Calculated results with some random noise added

crystal & space group & system & method & remark & result \\
\hline
polar orthorhombic HfO2 & Pca21 & N on O's site & approximate HSE06 & - & (+3/+2) level measured from the valence band maximum 1.51 eV \\
4H-SiC & - & B_C-Ga_Si pair & approximate HSE06 & - & E(0/-1) − E_VBM 1.4 eV \\
α-Al2O3 & - & lanthanum in place of one aluminum atom paired with a Si_Al substitution & approximate HSE06 & - & thermodynamic charge transition level (+3/+2) from the valence band 0.02 eV \\
monoclinic Ga2O3 & - & 1NN complex of Be at a site normally held by Ga with Al at a site normally held by Ga & approximate HSE06 & - & transition level for 0/-1 relative to the VBM 0.75 eV \\
hafnon, HfSiO4 & - & Hf vacancy beside F on the O site & approximate HSE06 & - & location of ε(-1/-3) above the valence band edge 1.79 eV \\
α-quartz SiO2 & - & Hf_Si substitutional defect and the Si vacancy side by side & approximate HSE06 & the host may rearrange around Hf_Si–v_Si(-1); Hf_Si–v_Si(-4) can rearrange into a lower defect; Hf_Si–v_Si(-4) has rearranged away from the named sites; Hf_Si–v_Si(-4) may not be converged; Hf_Si–v_Si can rearrange into a lower defect & thermodynamic charge transition level (-1/-4) from the valence band 5.93 eV \\
wurtzite AlN & - & vacancy on the N sublattice in the first coordination shell of the V_Al defect & approximate HSE06 & at or just beyond a band edge in HSE06 & ε(-2/-3) − E_V 5.95 eV \\
wurtzite BeO & P63mc & empty Be lattice site paired with a vacancy on the Be sublattice at nearest-neighbour distance & approximate HSE06 & v_Be–v_Be can rearrange into a lower defect & transition level for -1/-2 relative to the VBM 2.9 eV \\
zinc-blende ZnS & F-43m & single Zn vacancy directly beside the Zn vacancy & approximate HSE06 & v_Zn–v_Zn can rearrange into a lower defect & thermodynamic -2/-3 level above the valence band 2.12 eV \\
zinc-blende GaAs & F-43m & 1NN complex of the H_i defect with Mg occupying one Ga site & approximate HSE06 & - & transition level above valence band (0/-2) 1.41 eV \\
ZnTe & F-43m & V_Zn-H_i complex & approximate HSE06 & v_Zn–H_i(-3) is lower with its parts further apart & ε(-1/-3) referenced to the valence band edge 2.53 eV \\
cubic Sc2O3 & Ia-3 & V_O-V_O complex & approximate HSE06 & - & location of ε(+2/+1) above the valence band edge 3.86 eV \\